Output of a DFT surrogate for possibly hypothetical materials (not first-principles results):

With ML-r2SCAN+rVV10, we obtain for LiAl$_2$Te$_3$I [Cm] a hole mass of 0.86 m_e.

Calculations on a dilute $\mathrm{S_{C}}$ center in C [P6$_3$/mmc] with ML-r2SCAN+rVV10 yield a heat of solution from its element of 2.64 eV.

Calculations on the Si$_{0.28125}$Ge$_{0.71875}$/Ge heterojunction, (001) orientation, at the in-plane lattice constant of Si$_{0.75}$Ge$_{0.25}$ with ML-HSE06 + spin-orbit coupling (remark: this method failed a lab check) yield a hole barrier from the first layer into the second of -0.30 eV.

Calculations on the (210) surface of CuNiCr2 [P21/m] with ML-r2SCAN yield a surface energy of 2.08 J/m2.